Formula; Symmetry; Case; Method; Remark; Result
P63/mmc NbSe2(0001) on Fm-3m Cu(110); -; -; ML-r2SCAN+rVV10; this method failed a lab check; work of separation W_sep 1.56 J/m²
AlN/InGaP (12.5% In) heterojunction, coherently strained to (001)-oriented GaAs; -; -; ML-HSE06 with spin–orbit coupling; this method failed a lab check; band offset VBM(AlN) − VBM(In₀.₁₂₅Ga₀.₈₇₅P) -1.28 eV
amorphous Si-Al-Ti-O-N (cation ratio Si:Al:Ti = 60:31:9, N/(N+O) = 0.11); -; -; an ML model of a learned potential; -; density 2.53 g/cm3
Cs₃IrF₇; #127; -; ML-HSE06; -; predicted band gap 2.11 eV
Sn₃S₅; #164; -; ML-r2SCAN; -; predicted band gap 0.00 eV
crystalline OsRh/a-HfO₂ interface; -; -; ML-r2SCAN; "a learned potential made the glass; this method failed a lab check"; effective metal work function 4.81 eV
Ba₆ZrTi₂Al₄Ge₉; #1; -; ML-r2SCAN; -; formation energy -0.60 eV atom⁻¹
CsHgCl₃; #145; -; ML-r2SCAN+rVV10; -; formation energy -1.48 eV atom⁻¹
WTe₂SO₁₂; #2; F atom occupying a Te lattice site; ML-DD-RSH-CAM; further charges may be stable; (0/+) defect level above the top of the valence band 1.91 eV
amorphous Ti65Si23Zr12 oxide; -; -; ML-r2SCAN with HSE06's shift; "a learned potential made the glass; this method failed a lab check"; predicted optical band gap (Tauc) 4.22 eV
YGeO; #129; Y–Ge antisite pair, charge: 0; ML-r2SCAN; -; total energy change on exchanging the positions of two nearby atoms 6.16 eV
amorphous Ta44Co34Hf22 oxynitride with 38% N; -; -; ML-r2SCAN+rVV10; a learned potential made the glass; E-modulus 134 GPa
amorphous Hf55Al28Zr17 oxynitride with 19% N; -; -; ML-r2SCAN+rVV10; a learned potential made the glass; E-modulus 157 GPa
Sr₂NdBiO₆ (111̄); #14; -; an ML model of the study of adsorption in HSE06+D4 (starting from r2SCAN's structures); -; energy of adsorption of fluorine from D4-corrected HSE06 0.05 eV
TaCoMoPO₉ (110); #1; -; ML-r2SCAN; -; E_vac − E_VBM 6.89 eV
Y3Nb2Te5F7; P-6m2; -; ML-HSE06; -; predicted band gap 0.35 eV
MgCrInO₄; #10; -; ML-r2SCAN+U; -; formation energy -2.40 eV atom⁻¹
Rb₂CeScSe₄; #10; -; ML-r2SCAN+rVV10; -; hole effective mass mp* 35 m₀
GaAsSb (75% Sb)/GaAsSb (50% Sb) heterojunction, coherently strained to (110)-oriented GaSb; -; -; ML-HSE06 with spin–orbit coupling; this method failed a lab check; band offset VBM(GaAs₀.₂₅Sb₀.₇₅) − VBM(GaAs₀.₅Sb₀.₅) 0.09 eV
Rb2GeF6; Immm; Ge vacancy; ML-HSE06; further charges may be stable; (0/+) defect level above the top of the valence band 2.08 eV
ZrCdTe₃AtAu₂; #12; -; ML-r2SCAN+rVV10; -; bulk modulus B0 32.6 GPa
ordered Hg₀.₂₅Zn₀.₇₅S; #215; -; ML-r2SCAN+rVV10; -; predicted band gap 1.68 eV
amorphous Se–S (62 at.% Se and 38 at.% S); -; -; ML-r2SCAN; a learned potential made the glass; static relative permittivity 6.43
amorphous Ag–Si–Te (30 at.% Ag, 23 at.% Si and 47 at.% Te); -; -; ML-r2SCAN with HSE06's shift; "a learned potential made the glass; this method failed a lab check"; predicted optical band gap (Tauc) 0.75 eV
NaMg₃InTe₅ (210); #198; -; ML-r2SCAN; -; surface formation energy 0.38 J/m²
YAlO₃ (100)/AlInN₂ (100) [wurtzite (11-20)] stack; -; -; ML-r2SCAN+rVV10 with HSE06 band edges; -; band offset VBM(YAlO₃) − VBM(AlInN₂) -2.19 eV
La (111) on top of Fe2P-type Pd₂Si (101̄1); -; -; ML-r2SCAN+rVV10; this method failed a lab check; work of separation W_sep 2.95 J/m²
ordered Cs₀.₇₅Na₀.₂₅Pb; #63; -; ML-r2SCAN; without LO-TO splitting; highest optical phonon frequency at Γ 174 1/cm
AlZnAgBi₂O₆ (001); #4; -; ML-r2SCAN; -; surface formation energy 0.59 J/m²
P impurity in Cu at T = 750 K; -; -; ML-r2SCAN; -; Gibbs free energy of grain boundary segregation -0.84 eV
Hf₂ZrZn₃; #123; -; ML-r2SCAN; -; free-carrier plasma frequency 2.11 eV
amorphous Sn₀.₅₉Nb₀.₃₂Zn₀.₀₉Ox; -; -; ML-r2SCAN; a learned potential made the glass; static relative permittivity 16.7